Estimated by a model fitted to DFT

According to ML-r2SCAN+rVV10, a TiAl(101) coating on O-terminated PdCoO$_2$(0001) (remark: this method has passed no lab check, and failed one on pairs that react) has a work of separation of 4.96 J/m^2.

At the ML-r2SCAN+rVV10 level, a La(111) coating on B-terminated Mo$_2$B(001) (remark: this method has passed no lab check, and failed one on pairs that react) shows a work of separation of 3.07 J/m^2.

At the ML-r2SCAN+rVV10 level, Pd$_2$Si(10$\bar{1}$0) with a Mo$_3$B$_2$(110) overlayer shows a work of separation of 4.23 J/m^2.

At the ML-r2SCAN+rVV10 level, NbB$_2$(10$\bar{1}$1) with a Ti$_2$C(110) overlayer shows a work of separation of 4.11 J/m^2.

At the ML-r2SCAN+rVV10 level, TiAl$_3$(001) with an In(001) overlayer shows a work of separation of 2.23 J/m^2.

At the ML-r2SCAN+rVV10 level, NaRhO$_2$(0001) with a RuAs$_2$(010) overlayer shows a work of separation of 0.88 J/m^2.

At the ML-r2SCAN+rVV10 level, CsCl(100) with a Ti$_2$C(100) overlayer (remark: this method failed a lab check: work of separation) shows a work of separation of 0.88 J/m^2.

According to ML-r2SCAN+rVV10, Pt$_2$Si$_3$(0001) with a NdB$_6$(111) overlayer has a work of separation of 2.01 J/m^2.

At the ML-r2SCAN+rVV10 level, Mo$_3$B$_2$(100) with an Ir(110) overlayer shows a work of separation of 5.63 J/m^2.

According to ML-r2SCAN+rVV10, ZnSnAs$_2$(100) with an AlInAs$_2$(001) [zincblende (100)] overlayer has a work of separation of 1.99 J/m^2.

According to ML-r2SCAN+rVV10, TiSi$_2$(010) [Cmcm] with a V$_3$Sn(100) overlayer has a work of separation of 4.26 J/m^2.

According to ML-r2SCAN+rVV10, CrSi$_2$(10$\bar{1}$0) with a ZnF$_2$(110) overlayer has a work of separation of 1.35 J/m^2.

At the ML-r2SCAN+rVV10 level, GdGaO$_3$(001) with a cubic La(100) overlayer (remark: this method failed a lab check: work of separation) shows a work of separation of 2.42 J/m^2.

At the ML-r2SCAN+rVV10 level, Pnma NdGaO3(100) on I-42m Cu2ZnGeSe4(001) shows a work of separation of 0.76 J/m^2.

At the ML-r2SCAN+rVV10 level, C2/m Sc2Si2O7(110) on Fd-3m Si(100) shows a work of separation of 0.69 J/m^2.

According to ML-r2SCAN+rVV10, ScPt(110) with a Dy(0001) overlayer has a work of separation of 2.58 J/m^2.